Machine-learning estimates, not calculations

- hexagonal palladium silicide (11-21) on a rhombohedral PdCoO2(0001) substrate: ML-predicted r2SCAN+rVV10 work per unit area to separate the interface into two free surfaces 4.52 J m-2
- I41md NbP(001) on Fm-3m KBr(100): ML-predicted r2SCAN+rVV10 (remark: this method failed a lab check: work of separation) work per unit area to separate the interface into two free surfaces 0.62 J m-2